Predictions of a model fitted to DFT for materials that may not exist (not simulated directly):

ML-r2SCAN+rVV10 run on AuZrTe2 [P21] (remark: without LO-TO splitting) finished: top optical phonon = 194 cm-1
ML-DFT-r2SCAN run on Ba5Ir2O9 [P321] (remark: without LO-TO splitting) finished: top optical phonon = 635 cm-1
ML-r2SCAN+rVV10 run on monoclinic La₃NSe₃ [C2/m] (remark: without LO-TO splitting) finished: top optical phonon = 487 cm-1
ML-PBEsol+U run on orthorhombic CuLa₂O₄ [Cmce] (remark: without LO-TO splitting) finished: top optical phonon = 604 cm-1
ML-r2SCAN+U run on monoclinic NbNiO₄ [C2/m] (remark: without LO-TO splitting) finished: top optical phonon = 906 cm-1
ML-r2SCANh run on orthorhombic AlMgSbTe [Pca2₁] (remark: without LO-TO splitting) finished: top optical phonon = 331 cm-1
ML-DFT-r2SCAN run on monoclinic As₆Se₂S₆O₇ [P2₁/c] (remark: without LO-TO splitting) finished: top optical phonon = 848 cm-1
ML-DFT-r2SCAN run on trigonal BaZr₂Ga₃SiNi₄ [P3m1] (remark: without LO-TO splitting) finished: top optical phonon = 327 cm-1
ML-DFT-r2SCAN run on triclinic LiK₂Cl₃O₉ [P1] (remark: without LO-TO splitting) finished: top optical phonon = 1051 cm-1
ML-r2SCAN+U run on CsRb3Ba2F8 [I4/mmm] (remark: without LO-TO splitting) finished: top optical phonon = 311 cm-1
ML-r2SCANh run on triclinic C₄H₇N₇O₄ [P1̄] (remark: without LO-TO splitting) finished: top optical phonon = 3324 cm-1
ML-DFT-r2SCAN run on rhombohedral Na₄Be₃P₃O₁₂Cl [R3̄m] (remark: without LO-TO splitting) finished: top optical phonon = 1214 cm-1
ML-DFT-r2SCAN run on WB2 [P63/mmc] (remark: without LO-TO splitting) finished: top optical phonon = 900 cm-1
ML-r2SCAN+rVV10 run on orthorhombic SnBa₂SeS₃ [Ama2] (remark: without LO-TO splitting) finished: top optical phonon = 355 cm-1
ML-DFT-r2SCAN run on orthorhombic ZnSO₃ [Pbca] (remark: without LO-TO splitting) finished: top optical phonon = 1085 cm-1
ML-DFT-r2SCAN run on monoclinic Ca₃Na₄Si₂N₆ [C2/m] (remark: without LO-TO splitting) finished: top optical phonon = 870 cm-1